Calculated results with some random noise added

formula & space group & case & method & remark & result \\
\hline
HfO2 & Pca21 & substitutional carbon on the oxygen sublattice paired with zirconium at a hafnium site & approximate HSE06 & the host may rearrange around C_O–Zr_Hf(+4); C_O–Zr_Hf(+4) may not be converged & +4/+3 charge-state transition energy above the VBM 2.93 eV \\
α-quartz SiO2 & P3221 & O vacancy & approximate HSE06 & - & transition level above valence band (+2/0) 2.43 eV \\
4H-SiC & - & first-neighbour pair formed by a single Si vacancy and the B_C substitutional defect & approximate HSE06 & B_C–v_Si(-1) can rearrange into a lower defect; B_C–v_Si(-2) can rearrange into a lower defect; B_C–v_Si can rearrange into a lower defect & energy of the -1/-2 transition above the valence band top 2.74 eV \\
α-Al2O3 & - & Ca occupying one Al site in the first coordination shell of C occupying one O site & approximate HSE06 & the host may rearrange around C_O–Ca_Al(+2) & energy of the +2/+1 transition below the conduction band bottom 6.03 eV \\
HfZrO4 & Pc & Al_Hf-C_O pair, an ordered alloy & approximate HSE06 & - & binding energy of the neutral pair 3.89 eV \\
rutile TiO2 & - & P(i) in the +5 charge state & approximate r2SCAN & In r2SCAN a form with the displaced host atom further from the guest, or the host further rearranged, lies up to 0.5 eV below the lowest compact form & migration enthalpy (along [0 0 1]) 0.95 eV \\
alpha-quartz GeO2 & - & vacant Ge site beside Hf in place of one Ge atom & approximate HSE06 & the host may rearrange around Hf_Ge–v_Ge(+2); a lower state of Hf_Ge–v_Ge(+2) may be missing; v_Ge can rearrange into a lower defect & reaction energy gain for Hf_Ge(+1) + v_Ge(0) + h⁺ → Hf_Ge–v_Ge(+2) 2.86 eV \\
wurtzite GaN & - & Sc on the Ga sublattice in the first coordination shell of an interstitial Li atom & approximate HSE06 & - & pair binding energy at total charge +1 0.78 eV \\
ZB InP & - & C_P-P_In complex & approximate HSE06 & - & ε(0/-1) − E_V 1.77 eV \\
zinc-blende GaAs & - & beryllium at a gallium site paired with indium replacing a gallium atom & approximate HSE06 & - & energy released by the reaction Be_Ga(-1) + In_Ga(0) → Be_Ga–In_Ga(-1) -0.13 eV \\
Si & Fd-3m & -1 state of Ga(Si) diffusing via V(Si), diamond-cubic, unpaired electrons: 2 & approximate HSE06 & - & long-range migration barrier (in all three dimensions) 0.66 eV \\
CaF2 & - & substitutional Ga on the Ca sublattice diffusing with a Ca vacancy in charge state -1, fluorite-type & approximate r2SCAN & - & migration barrier (in all three dimensions) 2.15 eV \\
Ga2O3 & C2/m & Zn hopping via vacancies, β-phase, on Ga's site, paired with a vacancy of Ga, charge -4 & approximate HSE06 & The guest and the vacancy have formal charges of one sign, so they may repel, and be kept together only by the definition & migration barrier (along [0 0 1]) 2.27 eV \\
ZnSe & F-43m & In on the Zn site paired with a Zn vacancy with charge -1, zinc-blende & approximate HSE06 & - & kinetic barrier to long-range diffusion (in all three dimensions) 1.5 eV \\
InGaZnO4 & P2/m & nearest-neighbour pair of substitutional Ga on the Zn site and the Al_Zn substitutional defect, an ordered alloy & approximate HSE06 & - & binding energy associated with Al_Zn(+1) + Ga_Zn(+1) → Al_Zn–Ga_Zn(+2) -0.6 eV \\
HfSiO4 & - & interstitial F in charge state +1, zircon-type & approximate HSE06 & - & diffusion barrier (along [1 0 0]) 2.19 eV \\
molybdenite (MoS2) & P63/mmc & O on the S site beside substitutional F on the S sublattice & approximate HSE06 & - & location of ε(0/-1) above the valence band edge 1.36 eV \\
wurtzite AlN & - & Zn_Al-V_N pair & approximate HSE06 & - & 0/-1 level below the conduction band minimum 0.61 eV \\
periclase (MgO) & - & one Li atom in place of a host Mg atom in the first coordination shell of a single N atom replacing O & approximate HSE06 & - & transition level above valence band (+3/0) 0.74 eV \\
ZnS & F-43m & interstitial titanium diffusion, zinc-blende, charge +2, unpaired electrons: 2 & approximate HSE06 & - & migration enthalpy (in all three dimensions) 1.08 eV \\
rhombohedral YOF & - & Sn substituting Y and migrating via a Y vacancy in charge state -2 & approximate r2SCAN & - & hopping barrier for long-range diffusion (within the (0 0 1) plane) 2.95 eV \\